Estimates, from a fitted model

For each compound: ML-estimated C44 [GPa]; ML-estimated average volume per atom [Å³ per atom]; ML-estimated Young's modulus [GPa]; ML-estimated enthalpy of formation ΔH_f [eV/atom]
V₀.₇Ta₀.₃: 44.0 15.13 122 -0.10
RuBe: 156 10.66 329 -0.26
S₀.₉₅Se₀.₀₅: 6.8 25.8 15.8 -0.02
SOF₄: 2.76 14.78 9.7 -1.8
beryllium arsenide (Ia3̄, no. 206): 67 14.29 144 -0.28
Ti₀.₈₅Al₀.₁₅Au: 64 16.63 143 -0.47
Al0.6Pt3.4: 87 14.78 210 -0.40
CrTaMo: 79 15.44 232 -0.08
Ti₀.₉Zr₀.₁: 44.8 18.15 114 -0.05
F₂: 1.66 15.15 8.9 -0.22
NaRbSO₄: 18.2 14.95 46.6 -2.1
ZnYb₂O₄ (Fd3̄m, no. 227): 68 12.98 166 -3.2
BiNaCs₂Br₆: 8.2 37.1 22.0 -1.5
NaO₂.₈₅Te₀.₁₅ (R3̄m, no. 166): 13.5 13.46 39.9 -0.8
MoSb: 118 19.52 202 -0.07
Al₀.₈Co₆.₂₇Ge₀.₀₅W₀.₈₈ (Pm3̄m, no. 221): 168 11.58 260 -0.10